Estimates for ideal, clean interfaces

{"compound": "P63/mmc Ti2AlC(0001) on Fm-3m YB12(111)", "method": "ML-r²SCAN+rVV10", "work of separation (WoS) [J m⁻²]": 8.4}
{"compound": "Fm-3m Al(100) on Cmcm Pd3S(001)", "method": "ML-r²SCAN+rVV10", "work of separation (WoS) [J m⁻²]": 3.4}
{"compound": "Fm-3m Li2Te(111) on P-3m1 CaMg2Sb2(0001)", "method": "ML-r²SCAN+rVV10", "work of separation (WoS) [J m⁻²]": 0.9}
{"compound": "Y(0001)/Mo-terminated MoB₂(0001) (rhombohedral MoB₂ type)", "method": "ML-r²SCAN+rVV10", "remark": "this method has passed no lab check, and failed one on pairs that react", "interfacial cleavage energy [J m⁻²]": 3.3}
{"compound": "Ir(111)/CoSi(110) (FeSi type)", "method": "ML-r²SCAN+rVV10", "remark": "this method has passed no lab check, and failed one on pairs that react", "interfacial cleavage energy [J m⁻²]": 4.1}
{"compound": "F4̄3m InP(110)/R3̄m KYS₂(0001) junction", "method": "ML-r²SCAN+rVV10", "work of separation (WoS) [J m⁻²]": 0.2}
{"compound": "Cmcm ZrSi₂(021)/P6₃/mmc RhTe(101̄0) junction", "method": "ML-r²SCAN+rVV10", "work of separation (WoS) [J m⁻²]": 1.8}
{"compound": "P6₃/mmc Re(0001)/P4/mbm Hf₃Si₂(100) junction", "method": "ML-r²SCAN+rVV10", "work of separation (WoS) [J m⁻²]": 4.2}
{"compound": "P6₃/mmc La(0001)/Fm3̄m Rb₂O(100) junction", "method": "ML-r²SCAN+rVV10", "remark": "this method failed a lab check: work of separation", "work of separation (WoS) [J m⁻²]": 0.3}
{"compound": "P4/nmm TaMoN(001)/Pmmn Ag₃Sn(001) junction", "method": "ML-r²SCAN+rVV10", "work of separation (WoS) [J m⁻²]": 1.3}
{"compound": "Pmmn Cu3Al(021) on Pm-3m CoGa(111)", "method": "ML-r²SCAN+rVV10", "work of separation (WoS) [J m⁻²]": 3.5}
{"compound": "Al3Sc(111) on Nb2O5(100) (B-type pentoxide structure)", "method": "ML-r²SCAN+rVV10", "remark": "this method failed a lab check: a work of adhesion's change between two substrates", "interfacial cleavage energy [J m⁻²]": 1.5}
{"compound": "Fd3̄m SrPd₂(111)/Fd3̄m Si(110) junction", "method": "ML-r²SCAN+rVV10", "remark": "this method failed a lab check: work of separation", "work of separation (WoS) [J m⁻²]": 2.3}
{"compound": "I4/mmm VNi₃(001)/Fd3̄m LaRu₂(100) junction", "method": "ML-r²SCAN+rVV10", "work of separation (WoS) [J m⁻²]": 4}
{"compound": "R3̄c MgCO₃(101̄4)/P6₃mc CuI(112̄0) junction", "method": "ML-r²SCAN+rVV10", "work of separation (WoS) [J m⁻²]": 0.2}
{"compound": "P63/mmc Hf2S(10-10) on P63/mmc Ti(0001)", "method": "ML-r²SCAN+rVV10", "work of separation (WoS) [J m⁻²]": 3.4}
{"compound": "Im3̄ IrAs₃(110)/F4̄3m AlSb(110) junction", "method": "ML-r²SCAN+rVV10", "work of separation (WoS) [J m⁻²]": 1.7}
{"compound": "Immm V₃B₄(110)/Pa3̄ RuTe₂(100) junction", "method": "ML-r²SCAN+rVV10", "remark": "this method failed a lab check: work of separation", "work of separation (WoS) [J m⁻²]": 1.7}
{"compound": "Pbcn W₂C(101)/P3₁21 BiPO₄(0001) junction", "method": "ML-r²SCAN+rVV10", "remark": "this method failed a lab check: work of separation", "work of separation (WoS) [J m⁻²]": 2.3}
{"compound": "Ba(110) on KBr(001) (rock salt structure)", "method": "ML-r²SCAN+rVV10", "remark": "this method failed a lab check: a work of adhesion's change between two substrates", "interfacial cleavage energy [J m⁻²]": 0.2}
{"compound": "R3̄m B₆P(101̄1)/Pna2₁ BiInO₃(010) junction", "method": "ML-r²SCAN+rVV10", "work of separation (WoS) [J m⁻²]": 2.9}
{"compound": "P6₃/mmc PtSb(101̄1)/Immm V₃B₄(001) junction", "method": "ML-r²SCAN+rVV10", "work of separation (WoS) [J m⁻²]": 3.8}
{"compound": "Pa3̄ ZnSe₂(100)/R3̄m LaCuO₂(011̄2) junction", "method": "ML-r²SCAN+rVV10", "work of separation (WoS) [J m⁻²]": 0.5}
{"compound": "Cmce CoGe2(201) on P-6m2 NbN(10-10)", "method": "ML-r²SCAN+rVV10", "work of separation (WoS) [J m⁻²]": 1.5}